Machine-learning estimates, not calculations

| Compound | Symmetry | System | Functional | Remark | Result |
|---|---|---|---|---|---|
| gallium(III) arsenide | - | arsenic–titanium complex (As_Ga–Ti_Ga) | ML-HSE06 | shallow levels aren't counted | (+/0) donor level above the valence band 0.85 eV |
| bixbyite indium sesquioxide | - | fluorine–antimony complex (F_O–Sb_In) | estimated HSE06 | shallow levels aren't counted | (3+/2+) triple donor level above the valence band 2.35 eV |
| wurtzite GaN | P63mc | W on Ga's site next to interstitial F | ML-HSE06 | shallow levels aren't counted | (+/0) donor level above the valence band 2.34 eV |
| rhombohedral lanthanum aluminum oxide | - | vacancy–vacancy complex (V_La–V_La) | ML-predicted HSE06 | shallow levels aren't counted | (4−/5−) transition level above the valence band 1.52 eV |
| α-aluminium oxide | R-3c | gallium–lithium complex (Ga_Al–Li_Al) | ML-estimated HSE06 | shallow levels aren't counted | (+/0) donor level above the valence band 0.76 eV |
| wurtzite beryllia | - | zirconium–vacancy complex (Zr_Be–V_Be) | surrogate HSE06 | shallow levels aren't counted | (2−/4−) transition level above the valence band 9.55 eV |
| aluminum nitride | - | tellurium–nitrogen complex (Te_N–N_i) | ML-predicted HSE06 | shallow levels aren't counted | (+/0) donor level above the valence band 1.99 eV |
| β-silicon nitride | P6_3/m | cadmium–magnesium complex (Cd_Si–Mg_Si) | ML-estimated HSE06 | shallow levels aren't counted | (−/2−) double acceptor level above the valence band 1.45 eV |
| monoclinic hafnium dioxide | P2_1/c | sulfur–nickel complex (S_O–Ni_i) | ML-estimated HSE06 | shallow levels aren't counted | (6+/4+) transition level above the valence band 1.02 eV |
| monoclinic zirconium oxide | - | tantalum–titanium complex (Ta_Zr–Ti_Zr) | ML-predicted HSE06 | shallow levels aren't counted | (0/−) acceptor level above the valence band 4.75 eV |
| rutile titania | P4_2/mnm | silver–sodium complex (Ag_Ti–Na_i) | ML-estimated HSE06 | shallow levels aren't counted | (2+/+) double donor level above the valence band 0.25 eV |
| cubic diamond (carbon) | - | germanium–niobium complex (Ge_C–Nb_C) | surrogate HSE06 | shallow levels aren't counted | (+/0) donor level above the valence band 3.42 eV |
| alpha-SnO | P4/nmm | La on Sn's site next to Sb on Sn's site | estimated HSE06 | shallow levels aren't counted | (2+/0) transition level above the valence band 0.16 eV |
| hafnium orthosilicate | I4_1/amd | sodium–titanium complex (Na_Hf–Ti_Si) | ML-estimated HSE06 | shallow levels aren't counted | (+/0) donor level above the valence band 0.45 eV |
| α-quartz silicon dioxide | P3_221 | tellurium–fluorine complex (Te_O–F_i) | estimated HSE06 | shallow levels aren't counted | (3+/2+) triple donor level above the valence band 0.16 eV |
| diamond cubic Si | Fd-3m | Pd on Si's site next to interstitial Be | surrogate HSE06 | shallow levels aren't counted | (+/0) donor level above the valence band 0.47 eV |
| antiferrodistortive strontium titanium oxide | - | gallium–iodine complex (Ga_Sr–I_O) | ML-predicted HSE06 | shallow levels aren't counted | (5+/4+) transition level above the valence band 0.36 eV |
| 2H-MoS2 | P63/mmc | Be on Mo's site next to Hf on Mo's site | ML-HSE06 | shallow levels aren't counted | (0/−) acceptor level above the valence band 0.01 eV |
| h-BN | P63/mmc | La on B's site next to O on N's site | surrogate HSE06 | shallow levels aren't counted | (2+/+) double donor level above the valence band 0.05 eV |
| gallium(III) phosphide | - | carbon–chromium complex (C_i–Cr_i) | ML-HSE06 | shallow levels aren't counted | (+/0) donor level above the valence band 0.87 eV |
| cubic yttrium(III) oxide | Ia-3 | iron–zirconium complex (Fe_Y–Zr_Y) | ML-predicted HSE06 | shallow levels aren't counted | (−/2−) double acceptor level above the valence band 5.4 eV |
| indium(III) phosphide | - | cobalt–fluorine complex (Co_i–F_i) | ML-HSE06 | shallow levels aren't counted | (+/0) donor level above the valence band 0.57 eV |
| 4H-silicon carbide | P6_3mc | carbon–lithium complex (C_i–Li_i) | estimated HSE06 | shallow levels aren't counted | (+/0) donor level above the valence band 1.64 eV |
| magnesia | - | carbon–oxygen complex (C_O–O_i) | ML-HSE06 | shallow levels aren't counted | (+/0) donor level above the valence band 2.82 eV |
| HfZrO4 | Pc | interstitial Na next to interstitial O, an ordered alloy | estimated HSE06 | shallow levels aren't counted | (2+/+) double donor level above the valence band 0.62 eV |
| hexagonal La2O3 | P-3m1 | Sc on La's site next to Sn on La's site | ML-HSE06 | shallow levels aren't counted | (+/−) transition level above the valence band 3.64 eV |